ML estimates for real and hypothetical materials.

Calculations on In₂Se₂Te [R3m] with ML-r2SCAN and r2SCAN+rVV10 yield a total (electronic + ionic) dielectric constant of 14.7.
Calculations on amorphous Si97Ta3 oxynitride with 62% N with ML-r2SCAN (remark: a learned potential made the glass) yield a static dielectric constant of 7.17.
Calculations on a molybdenum-on-chromium antisite in Cr₃MoO₆ [R3] with ML-HSE06 (remark: further charges may be stable) yield an ε(1+/0) − Ev of 1.77 eV.
Calculations on HfP₄Rb₈ [P4₂mc] with an ML model of an optimally tuned hybrid yield an estimated band gap of 1.90 eV.
Calculations on Ta(110) on BiOCl(001) (matlockite structure) with ML-r2SCAN+rVV10 (remark: this method failed a lab check) yield a reversible work per unit area to separate the interface into two free surfaces of 0.81 J/m2.
Calculations on Cr₂CuF₁₉V₂ [P2₁] with ML-r2SCAN yield an effective mass (holes) of 25.6 m_0.
With ML-r2SCAN, we obtain for Ge₂Si₅Zr₁₃ [P1̄] an elastic shear modulus of 77 GPa.
With ML-r2SCAN, we obtain for Co₃Mg₂Rh [P6₃/mmc] an estimated band gap of 0.00 eV.